Surrogate-model predictions

## A-type La2O3, hafnium–molybdenum complex (Hf(La)–Mo(La))
ML-predicted HSE06 results
E_bind ((Hf(La)-Mo(La))^{2+} from Hf(La)^{1+} + Mo(La)^{1+}, > 0 is attractive): 0.22 eV

## diamond cubic Si [Fd-3m], Ni on Si's site next to Sb on Si's site
ML-estimated HSE06 results
E_bind ((Ni(Si)-Sb(Si))^{1-} from Ni(Si)^{1-} + Sb(Si)^{1+} + e⁻, > 0 is attractive): 0.7 eV

## m-HfO2, lanthanum–oxygen complex (La(Hf)–O(i))
ML-HSE06 results
E_bind (Fermi level at the host's own trapped hole's level, > 0 is attractive): 0.62 eV

## InGaAs2 [P-4m2], Co migration by the interstitial mechanism, ordered zinc-blende, charge 0
ML-estimated HSE06 results
migration barrier: 0.26 eV

## In1 P1, I(i) migration, 1- charge state
ML-predicted HSE06 results
migration barrier: 0.9 eV

## quartz (SiO2) [P3221], silicon–sodium complex (Si(O)–Na(i))
estimated HSE06 results
E_bind ((Si(O)-Na(i))^{3+} from Si(O)^{2+} + Na(i)^{1+}, > 0 is attractive): -1.25 eV

## bixbyite Y2O3, arsenic–oxygen complex (As(O)–O(i))
estimated HSE06 results
E_bind ((As(O)-O(i))^{3-} from As(O)^{1-} + O(i)^{2-}, > 0 is attractive): -0.23 eV

## orthorhombic YF3, migration of the As(F)–v(F) pair, 1- charge state
estimated r2SCAN results
migration barrier: 1.52 eV

## O1 Zn1, carbon–hydrogen complex (C(i)–H(i))
ML-estimated HSE06 results
E_bind ((C(i)-H(i))^{3+} from C(i)^{2+} + H(i)^{1+}, > 0 is attractive): -0.73 eV

## cubic Sc2O3 [Ia-3], hafnium–vacancy complex (Hf(Sc)–v(O))
ML-estimated HSE06 results
E_bind (neutral pair from neutral constituents, > 0 is attractive): 0.44 eV

## HfSiO4 [I41/amd], S on O's site next to W on Si's site
ML-HSE06 results
E_bind ((S(O)-W(Si))^{6+} from S(O)^{4+} + W(Si)^{2+}, > 0 is attractive): -2.01 eV

## rhombohedral LaAlO3 [R-3c], arsenic–yttrium complex (As(O)–Y(La))
surrogate HSE06 results
remark: shallow levels aren't counted
ε(1+/0) − Ev: 2.25 eV

## α-SnO [P4/nmm], barium–vacancy complex (Ba(Sn)–v(Sn))
ML-predicted HSE06 results
E_bind (Fermi level at the valence band maximum, > 0 is attractive): 0.79 eV

## As1 Ga1, tellurium–nitrogen complex (Te(As)–N(i))
ML-estimated HSE06 results
E_bind (neutral pair from neutral constituents, > 0 is attractive): 1.22 eV

## cubic In2O3, gallium–vacancy complex (Ga(In)–v(O))
estimated HSE06 results
E_bind ((Ga(In)-v(O))^{2+} from Ga(In)^{0} + v(O)^{2+}, > 0 is attractive): 0.49 eV

## Ge, oxygen–oxygen complex (O(i)–O(i))
surrogate HSE06 results
E_bind (Fermi level in the middle of the gap, > 0 is attractive): 0.6 eV

## Al1 N1, sulfur–yttrium complex (S(N)–Y(Al))
estimated HSE06 results
remark: shallow levels aren't counted
ε(1+/0) − Ev: 5.04 eV

## baddeleyite (ZrO2), sulfur–beryllium complex (S(O)–Be(i))
ML-estimated HSE06 results
remark: shallow levels aren't counted
ε(0/2-) − Ev: 5.06 eV

## α-Al2O3, germanium–carbon complex (Ge(Al)–C(i))
surrogate HSE06 results
E_bind (Fermi level at the conduction band minimum, > 0 is attractive): 0.01 eV

## h-BN [P63/mmc], C on N's site next to Na on B's site
estimated HSE06 results
remark: shallow levels aren't counted
ε(1+/0) − Ev: 1.36 eV

## 2H-WSe2, beryllium–silicon complex (Be(W)–Si(W))
surrogate HSE06 results
E_bind (neutral pair from neutral constituents, > 0 is attractive): 0.62 eV

## cubic C [Fd-3m], manganese–manganese complex (Mn(i)–Mn(i))
surrogate HSE06 results
remark: shallow levels aren't counted
ε(1+/0) − Ev: 3.7 eV

## beta-Si3N4, zirconium–sodium complex (Zr(Si)–Na(i))
ML-HSE06 results
E_bind ((Zr(Si)-Na(i))^{0} from Zr(Si)^{1-} + Na(i)^{1+}, > 0 is attractive): 1.02 eV

## orthorhombic NiSi, migration of the W(Ni)–v(Ni) pair
ML-r2SCAN results
migration barrier: 2.54 eV